Q: What does ML-r2SCAN give for Ca7BaTe8 (Cmc21) (temperature: 300 K)?
A: The κL (isotopically pure) is 1.93 W/m-K.

Q: What does ML-r2SCAN give for Lu2Si3O9 (P41)?
A: The r2SCAN-BTE orientationally averaged lattice thermal conductivity at room temperature in the isotopically pure limit is 2.91 W/m-K.

Task: estimate the ML-r²SCAN+rVV10 result for Ag9TaPa2S3O9 (R-3) (temperature: 300 K).
Answer: κL (isotopically pure) 0.68 W/m-K

Task: estimate the ML-r2SCAN result for BiGa16As15 (P3m1).
Answer: r2SCAN-BTE orientationally averaged lattice thermal conductivity at room temperature in the isotopically pure limit 20.1 W/m-K

Q: What does ML-r²SCAN+U give for AgV2Mn3Ba2O10 (P-1) (temperature: 300 K)?
A: The κL (isotopically pure) is 1.30 W/m-K.

Q: What does ML-r2SCAN give for W3Hf5O19 (P-1)?
A: The r2SCAN-BTE orientationally averaged lattice thermal conductivity at room temperature in the isotopically pure limit is 4.2 W/m-K.

Task: estimate the ML-r²SCAN+rVV10 result for Ga2MgTeS3 (P1) (temperature: 300 K).
Answer: κL (isotopically pure) 7.4 W/m-K

Q: What does ML-r²SCAN+rVV10 give for K2MgGeTe4 (I-42m)?
A: The r2SCAN-BTE orientationally averaged lattice thermal conductivity at room temperature in the isotopically pure limit is 1.32 W/m-K.

Q: What does ML-r²SCAN+rVV10 give for Sn2GeSe3 (P3m1) (temperature: 300)?
A: The r2SCAN-BTE orientationally averaged lattice thermal conductivity at room temperature in the isotopically pure limit is 1.25 W/m-K.

Task: estimate the ML-r2SCAN result for Ca2AgAsSe (P-6m2) (at 300 K).
Answer: κL (isotopically pure) 1.62 W/m-K

Q: What does ML-r2SCAN give for HfY3ClO6 (Pnma) (temperature: 300 K)?
A: The κL (isotopically pure) is 3.09 W/m-K.

Q: What does ML-r²SCAN+rVV10 give for Er3SrB2H3Se7 (Pm)?
A: The r2SCAN-BTE orientationally averaged lattice thermal conductivity at room temperature in the isotopically pure limit is 1.43 W/m-K.

Q: What does ML-r²SCAN+rVV10 give for Rb2SCl6 (Fm-3m) (temperature: 300 K)?
A: The κL (isotopically pure) is 0.87 W/m-K.

Task: estimate the ML-r2SCAN result for LiSiSe2 (P2/m) (temperature: 300 K).
Answer: κL (isotopically pure) 1.64 W/m-K

Q: What does ML-r2SCAN give for NaCaMgSiN3 (C2/m) (at 300 K)?
A: The κL (isotopically pure) is 5.0 W/m-K.

Task: estimate the ML-r²SCAN+rVV10 result for Ag2S2O5 (C2) (temperature: 300).
Answer: r2SCAN-BTE orientationally averaged lattice thermal conductivity at room temperature in the isotopically pure limit 0.68 W/m-K